Machine-learning estimates.

Compound	Method	Specific interface energy γ_i [J/m^2]
F-terminated diamond (001)/LaPt5 interface	ML-r2SCAN	-2.60
ZnO (10-10)/ErPt2 interface	ML-r2SCAN	-1.26
RhPb on AlGaN2(000-1)	ML-r2SCAN	2.07
diamond (111)/Zr2Ni interface	ML-r2SCAN	2.38
Ge (111)/RhGa interface	ML-r2SCAN	0.69
diamond (111)/RuZn3 interface	ML-r2SCAN	3.47
GaN (000-1)/VN interface	ML-r2SCAN	1.08
InAlAs2 (110)/Sm interface	ML-r2SCAN	-2.97
3C-SiC (110)/MgGa2 interface	ML-r2SCAN	1.92
YNi on AlGaN2(10-10)	ML-r2SCAN	-0.36
diamond (110)/YSi interface	ML-r2SCAN	3.74
SiGe (001)/HfAl3 interface	ML-r2SCAN	1.07
InAlAs2 (001)/YGa6 interface	ML-r2SCAN	-0.07
Si (001)/Ti2Ga interface	ML-r2SCAN	0.35
4H-SiC (0001)/TiNi interface	ML-r2SCAN	1.17
GaN (000-1)/ZrPd3 interface	ML-r2SCAN	1.55